Rough figures, taken from calculations and perturbed at random

We ran approximate r2SCAN on Ca migration by the interstitial mechanism in Si2N2O [Cmc21] (orthorhombic, charge +2) and found that its migration energy (along [0 0 1]) is 0.82 eV.